formula & symmetry & case & method & remark & result \\
\hline
Zr3Nb4N8 & Cm & neutral N vacancy, N-rich & ML-r²SCAN & - & ΔEf 2.58 eV \\
NiFeAlO₄ & No. 74 & - & ML-r2SCAN+U & - & shear modulus 92 GPa \\
CaMgZnGa & F-43m & - & ML-r²SCAN & - & estimated band gap 0.00 eV \\
Mg4Ga9GeN4 & Cmmm & - & ML-r²SCAN & - & average linear thermal expansion coefficient at 300 K 13.3 ppm/K \\
Y₂RuAu & No. 225 & neutral Ru vacancy defect, Ru-rich conditions & ML-r²SCAN & - & ΔEf 0.42 eV \\
Ba₃₅Ca₂YNO₃₇ & No. 99 & - & ML-r²SCAN & - & ε_inf 3.94 \\
Ta₁₇.₅Si₁₆.₂O₄₆.₄N₁₉.₉ glass & - & - & ML-HSE & a learned potential made the glass & estimated electronic band gap taking tail states into account 3.29 eV \\
In0.1875Ga0.8125As/In0.0625Ga0.9375As0.9375P0.0625 on GaAs(110) & - & - & ML-HSE06 with spin–orbit coupling & this method failed a lab check & valence band discontinuity ΔEv (positive if higher in In₀.₁₈₇₅Ga₀.₈₁₂₅As) 0.10 eV \\
Ba₆Mg₃Cd₂Te₇S₆ (112) surface & No. 2 & from the bulk band edges & ML-r2SCAN+rVV10 & - & VBM depth below vacuum 4.52 eV \\
CsSrFe₄Cl₁₄ & No. 2 & - & ML-r2SCAN+U+rVV10 & - & average electron effective mass 27.2 m₀ \\
CaMgTe₂ & No. 166 & - & ML-r2SCAN+rVV10 & - & average electron effective mass 0.39 m₀ \\
Sc₂Si₆C₃Cl₁₈ & No. 11 & - & ML-HSE & - & estimated band gap 4.24 eV \\